A fitted model's guesses for known or invented materials (not simulated directly):

Task: estimate the ML model of a dielectric-dependent hybrid+SOC result for the KTaₓNb₁₋ₓO₃ (x = 0.25)/BaSnO₃ interface (substrate: KTa₀.₂₅Nb₀.₇₅O₃(001)) (remark: this method failed a lab check).
Answer: electron barrier from KTa₀.₂₅Nb₀.₇₅O₃ into BaSnO₃ 0.14 eV

Task: estimate the ML-r²SCAN+rVV10 result for bilayer CoPtS4 (remark: this method failed a lab check).
Answer: W_sep 0.683 J/m2

Q: What does ML-r2SCAN meta-GGA give for c-BN(001) contacted by NbSn₂?
A: The γ_int is 4.42 J/m2.

Task: estimate the ML-r2SCAN meta-GGA result for the (101̄1) face of rhombohedral ordered Ta₀.₅Nb₀.₅TiBeAg in No. 160.
Answer: WF 3.90 eV

Q: What does ML-HSE06+SOC give for the In₀.₂₅Ga₀.₇₅As₀.₅₆₂₅Sb₀.₄₃₇₅/In₀.₈₁₂₅Ga₀.₁₈₇₅As₀.₃₇₅P₀.₆₂₅ interface (substrate: In₀.₂₅Ga₀.₇₅Sb(001)) (remark: this method failed a lab check)?
A: The electron barrier from In₀.₂₅Ga₀.₇₅As₀.₅₆₂₅Sb₀.₄₃₇₅ into In₀.₈₁₂₅Ga₀.₁₈₇₅As₀.₃₇₅P₀.₆₂₅ is 0.01 eV.

Task: estimate the ML-r2SCAN meta-GGA result for orthorhombic barium manganese zirconium sulfide Ba₂MnZrS₅ in No. 36 (temperature: 300).
Answer: isotopically pure average lattice thermal conductivity at 300 K (r2SCAN, BTE) 1.53 W m⁻¹ K⁻¹

Q: What does ML-r2SCAN meta-GGA give for the (001) face of orthorhombic Ga₂Ge₃SbTe₅ in No. 71?
A: The WF is 4.54 eV.

Task: estimate the ML-r2SCAN meta-GGA result for monoclinic titanium tantalum telluride TiTa₂Te₄ in No. 12.
Answer: unscreened plasma frequency 1.55 eV

Task: estimate the ML-r²SCAN+rVV10 result for a-SiBNH (atomic ratio Si:B:N:H = 15:25:30:30, density 2.708 g/cm³) (remark: a learned potential made the glass).
Answer: Young's modulus (Y) 266 GPa

Q: What does ML-r²SCAN+rVV10 with HSE06 band edges give for Pb(001) on BeAl2O4(100) (olivine structure)?
A: The electron Schottky barrier is 4.98 eV.

Task: estimate the ML-r2SCAN meta-GGA result for monoclinic RbAsO₃ in No. 14.
Answer: conduction-band effective mass 0.57 m₀

Task: estimate the ML-r²SCAN+rVV10 with HSE06 band edges result for the LaLuO₃(100)/YScO₃(001) heterojunction.
Answer: hole barrier from LaLuO₃ into YScO₃ -0.18 eV

Task: estimate the ML-r2SCAN meta-GGA result for AlGaN₂(0001) contacted by Ti₃Au.
Answer: γ_int -0.60 J/m2

Task: estimate the ML-r²SCAN+D3 result for a-Se₀.₃₈Ge₀.₂₆In₀.₂₂Ga₀.₁₄ (remark: a learned potential made the glass).
Answer: formation energy per atom -0.33 eV/atom

Q: What does ML-r²SCAN with HSE06 band edges give for 4H-SiC(0001̄) contacted by NbRh₃ (remark: this method failed a lab check)?
A: The electron Schottky barrier is 1.18 eV.

Task: estimate the ML-HSE06+SOC result for the ZnS₁₋ₓTeₓ (x = 0.125)/GaAs₁₋ₓPₓ (x = 0.75) interface (substrate: Zn₀.₄₃₇₅Mg₀.₅₆₂₅S(001)) (remark: this method failed a lab check).
Answer: hole barrier from ZnS₀.₈₇₅Te₀.₁₂₅ into GaAs₀.₂₅P₀.₇₅ -0.69 eV

Task: estimate the ML-r²SCAN+rVV10 result for amorphous silicon-boron-carbon (33 at.% Si, 49 at.% B and 18 at.% C, density 2.195 g/cm³) (remark: a learned potential made the glass).
Answer: formation energy per atom 0.37 eV/atom

Q: What does ML-r²SCAN+rVV10 with HSE06 band edges give for R-3m KLaTe2(10-14) on F-43m GaAs(110)?
A: The hole barrier from KLaTe₂ into GaAs is -0.38 eV.

Task: estimate the ML-RPBE result for the (201̄) face of monoclinic titanium selenide Ti₁₁Se₈ in No. 12.
Answer: ΔE_S (RPBE) -1.99 eV

Task: estimate the ML-r2SCAN meta-GGA result for orthorhombic calcium scandium oxide Ca₂Sc₂O₅ in No. 62.
Answer: enthalpy of formation -3.53 eV/atom

Q: What does ML-HSE06 hybrid DFT give for Al2VO4(OH)3 in C2/m?
A: The estimated band-gap energy is 5.06 eV.

Q: What does ML-r²SCAN+rVV10 with HSE06 band edges give for a Cd(0001)/KCl(110) stack?
A: The electron Schottky barrier is 2.63 eV.

Q: What does ML-HSE06 hybrid DFT give for a niobium substitutional on terbium (Nb_Tb) in tetragonal TbPO₄ in No. 141 (remark: further charges may be stable; 4f levels left out)?
A: The (1+/0) CTL above the VBM is 3.52 eV.

Q: What does ML-r2SCAN meta-GGA give for trigonal La₂O₂Se in No. 164?
A: The hole effective mass mp* is 1.21 m₀.

Q: What does an ML model of the study of adsorption in HSE06+D4 (starting from r²SCAN's structures) give for the (001) surface of Ac4Bi2O in Amm2?
A: The S* adsorption energy ΔE_ads (hybrid DFT, HSE06+D4) is -3.19 eV.

Task: estimate the ML-r2SCAN meta-GGA result for orthorhombic thorium tantalum nitride ThTaN₃ in No. 63.
Answer: incompressibility 237 GPa

Q: What does ML-r²SCAN+rVV10 with HSE06 band edges give for the NaBr(100)/TiO₂(100) [P4₂/mnm] heterojunction?
A: The hole barrier from NaBr into TiO₂ is 1.06 eV.

Task: estimate the ML-r²SCAN+rVV10 result for triclinic MgB₅C₈N₁₁ in No. 1 (remark: without LO-TO splitting).
Answer: top zone-centre optical mode 2209 cm^-1

Q: What does ML-r2SCAN meta-GGA give for Zn4SiN4 in Pbca?
A: The estimated band-gap energy is 1.27 eV.

Task: estimate the ML-HSE06 hybrid DFT result for rhombohedral SmAl₂In₂Fe₃O₁₂ in No. 155 (remark: 4f levels left out).
Answer: estimated band-gap energy 3.67 eV

Q: What does ML-r2SCAN meta-GGA give for orthorhombic Ga₅As₃S₃ in No. 25 (at a temperature of 300 K)?
A: The isotope-pure lattice thermal conductivity (LTC) is 13.1 W m⁻¹ K⁻¹.

Task: estimate the ML-r²SCAN+rVV10 result for the (130) face of orthorhombic yttrium aluminum sulfide Y₃AlS₆ in No. 36 (from the bulk band edges).
Answer: ionization potential (IP) 6.04 eV